Estimates, from a fitted model

ML-estimated band gap [electron volts]:
Ba₃SrP₂O₉ | 6.52
AlAs₀.₉Sb₀.₁ | 1.93
S₂Sc₂Te | 1.45
HoOCl0.9Br0.1 | 5.87
CaTi2(PO5)2 | 3.32
LaTeF | 1.76
LiAl2AgO4 | 3.89
SbPd₃O₄ (space group Pm3̄n, cubic) | 0.67
Cd₀.₉₅Be₀.₀₅Ga₂Se₄ (space group I4̄, tetragonal) | 2.48
K₂RbNbS₄ | 3.10
Zn₅(InSe₄)₂ | 2.12
CsMnTeSe3 | 1.47
ZnGa₁.₆₉Al₀.₃₁O₄ | 4.77
Si(BaSe2)2 (space group P21/c) | 3.01
Tl₂Hg₃Se₁.₈₄Te₂.₁₆ | 0.90
CrFe₂As₂O₉ | 1.92
Zn₁.₂₈Cd₁.₇₂As₂ | 0.44
Ga0.91Se1.6S0.4 | 2.04
RbCuZrS₀.₆Se₂.₄ | 1.02
GaCaSbSe | 1.18
KHSe | 3.71
Cu₇Co₀.₃Mn₀.₇S₅I | 1.21
EuCd₁.₇Zn₀.₃P₂ | 1.24
SrZrS₁.₇₄O₁.₂₆ | 2.81
YTlTe₂ | 1.03
Tl₆Co(TeO₅)₂ | 2.22
TmHf₂P₃O₁₃ | 6.56
P₅SbAl₆ | 1.85
Ta₃TlSe₈ | 0.47
Bi₈O₁₁F₂ | 2.94
LiBPtO₃ | 2.50
RuTe₀.₃₈S₁.₅₂ | 1.17